Machine-learning estimates, not calculations

At the ML-r2SCAN level, migration of interstitial Br in CaF2 [Fm-3m] (fluorite-type, charge +1) shows a kinetic barrier to long-range diffusion of 1.1 eV.
According to estimated r2SCAN, interstitial Be atoms carrying total charge 0 in SiC [F-43m] (3C) has a kinetic barrier to long-range diffusion of 1.59 eV.
According to ML-r2SCAN, Ru atom at an interstitial site, q = 0 in germanium has an activation energy for migration of 0.74 eV.
At the ML-estimated r2SCAN level, interstitially diffusing Be in the 0 charge state in bulk 2H-WSe2 shows a hopping barrier for long-range diffusion of 0.99 eV.
At the surrogate r2SCAN level, substitutional Se on the N sublattice diffusing with a N vacancy in TaN (WC-type) shows a migration barrier of 5.15 eV.
At the ML-predicted r2SCAN level, S atom at an interstitial site [-2] in ZrO2 (tetragonal) shows a hopping barrier for long-range diffusion of 1.24 eV.
At the ML-r2SCAN level, the +1 state of interstitial Ni atoms in SiGe [F-43m] (ordered zinc-blende) shows an energy barrier for diffusion (excluding formation) of 0.38 eV.
At the estimated r2SCAN level, Pd atom at an interstitial site [+2] in BN [P63/mmc] (hexagonal) shows a migration barrier of 0.42 eV.
At the ML-predicted r2SCAN level, As_Si–V_Si pair [-2] in Si (diamond-cubic) shows a migration barrier of 1.16 eV.
At the ML-predicted r2SCAN level, interstitial Pd diffusion in GaP [F-43m] (zinc-blende, charge +2) shows a migration barrier of 0.8 eV.
According to ML-predicted HSE06, the +3 state of vacancy-mediated Re_Zn (V_Zn partner) in ZnO (wurtzite) has a migration enthalpy of 2.21 eV.
At the estimated r2SCAN level, the -1 state of As on O moving with a neighbouring V_O in HfO2 [Pca21] (polar orthorhombic) shows a migration barrier of 3 eV.
According to ML-estimated HSE06, the H interstitial [+1] in BAs [F-43m] (zinc-blende) has an activation energy for migration of 0.67 eV.
At the ML-estimated r2SCAN level, Cr in interstitial configuration carrying total charge 0 in Al2O3 [R-3c] (corundum) shows a diffusion barrier of 3.19 eV.
At the surrogate r2SCAN level, I_Pt–V_Pt pair in fcc Pt shows a migration barrier of 1.27 eV.
At the estimated r2SCAN level, W_i in the +3 charge state in YF3 (orthorhombic) shows a migration enthalpy of 2.06 eV.
At the ML-predicted r2SCAN level, the Zr interstitial in charge state +1 in β-Si3N4 shows a diffusion barrier of 1.03 eV.
According to ML-estimated HSE06, interstitial arsenic diffusion in YOF [R-3m] (rhombohedral, charge +5) has a diffusion barrier of 2.25 eV.
According to ML-r2SCAN, Bi migration by the interstitial mechanism in MgO [Fm-3m] (rock-salt, charge -1) has a migration energy of 0.99 eV.
At the ML-estimated r2SCAN level, the +3 state of interstitial N atoms in GeO2 [P42/mnm] (rutile) shows a hopping barrier for long-range diffusion of 1.1 eV.
At the ML-r2SCAN level, interstitial Ge in the 0 charge state in ZrSiO4 (zircon-type) shows a hopping barrier for long-range diffusion of 0.62 eV.
At the ML-estimated r2SCAN level, the Re_Ag–V_Ag complex in fcc Ag shows a migration barrier of 0.99 eV.
According to surrogate r2SCAN, migration of interstitial Ga in SiO2 [P3221] (α-quartz, charge +1) has a migration barrier of 0.37 eV.
According to surrogate r2SCAN, substitutional Lu on the Sn sublattice diffusing with a Sn vacancy with charge -5 in SnO2 [P42/mnm] (rutile) has a kinetic barrier to long-range diffusion of 3.03 eV.
At the ML-estimated r2SCAN level, Si on the Se site paired with a Se vacancy in charge state 0 in ZnSe (zinc-blende) shows an energy barrier for diffusion (excluding formation) of 1.78 eV.
According to ML-estimated HSE06, interstitial La atoms, q = +3 in wurtzite BeO has a diffusion barrier of 2.32 eV.
At the ML-predicted HSE06 level, vacancy-mediated P_As (V_As partner), q = +3 in zinc-blende AlAs shows an activation energy for migration of 2.12 eV.
At the surrogate r2SCAN level, mobile interstitial Bi carrying total charge +1 in TiO2 [I41/amd] (anatase) shows a kinetic barrier to long-range diffusion of 1.02 eV.
At the ML-estimated r2SCAN level, interstitial H atoms in charge state -1 in InGaAs2 [P-4m2] (ordered zinc-blende) shows a migration barrier of 0.72 eV.
At the estimated r2SCAN level, Ga migration by the vacancy mechanism in Ir [Fm-3m] (fcc, on Ir's site, paired with a vacancy of Ir) shows a migration barrier of 2.36 eV.
At the surrogate r2SCAN level, Ag interstitial in the +2 charge state in bulk 2H-MoS2 shows a migration energy of 0.75 eV.
According to ML-estimated HSE06, Ta atom at an interstitial site [+5] in litharge-type SnO has a long-range migration barrier of 1.51 eV.